Surrogate-model predictions

formula; symmetry; system; functional; result
monoclinic ZrO2; -; Mn_Zr-Sr_Zr complex; surrogate HSE06; pair binding energy at total charge -2 0.41 eV
bixbyite In2O3; Ia-3; Mn on In's site next to W on In's site; estimated HSE06; binding energy of the +4 complex -0.75 eV